Learned estimates of DFT results for possibly hypothetical materials (not calculations):

1. rhodium containing dissolved sulfur at 400 kelvin: ML-r2SCAN meta-GGA ΔG$_{seg}$ at grain boundaries -1.62 eV
2. tetragonal Mn$_5$Zn$_3$ in I4/mcm, (213) face: ML-r2SCAN meta-GGA surface formation energy 1.53 J m-2
3. cubic Cs$_3$NdSe$_3$ in P2$_1$3, (210) face: ML-r²SCAN+rVV10 (remark: 4f levels left out) IP 3.31 eV
4. triclinic Ba$_6$Hf$_2$ZrTi$_3$Se$_{18}$ in P1: ML-r²SCAN+rVV10 electron effective mass 0.77 mₑ
5. orthorhombic Ba$_3$SiGe$_3$ in Imm2: ML-r2SCAN meta-GGA bulk modulus B$_0$ 38.2 GPa
6. ZrZn on top of gallium antimonide (110): ML-r²SCAN with HSE06 band edges (remark: this method failed a lab check) n-SBH 0.28 eV
7. tetragonal Ba$_2$CdP$_4$·2H$_2$O in P4$_2$/mnm: ML-HSE06 hybrid DFT predicted band gap 2.21 eV
8. triclinic La$_{12}$Hf$_3$Te$_2$O$_{22}$ in P$\bar{1}$: ML-r2SCAN meta-GGA optical dielectric constant 4.78
9. cubic YPt$_2$Al in Fm$\bar{3}$m: ML-r2SCAN meta-GGA formation energy per atom -1.04 eV/atom
10. monoclinic CaV$_3$O$_8$ in P2$_1$/c: ML-r²SCAN+U m$_h$ 11.7 mₑ
11. Sc$_5$Si$_3$ on top of SiGe(110): ML-r²SCAN with HSE06 band edges (remark: this method failed a lab check) n-SBH 0.48 eV
12. monolayer MoS2 on HfSiS: ML-r²SCAN+rVV10 W$_{ad}$ (unrelaxed) 0.30 J m-2
13. tetragonal InGaAs$_2$(001) [zincblende (100)]/cubic barium fluoride (110) stack, fit 2: ML-r²SCAN+rVV10 (remark: this method failed a lab check) work of separation 0.56 J m-2
14. monoclinic CuNiO$_2$ in P2$_1$/c: ML-r2SCAN meta-GGA m$_h$ 2.44 mₑ
15. 2L-PtS$_3$: ML-r²SCAN+rVV10 (remark: this method failed a lab check) work of separation 0.327 J m-2
16. ScIr$_2$ on top of InGaP$_2$(110): ML-r²SCAN with HSE06 band edges (remark: this method failed a lab check) n-SBH 0.66 eV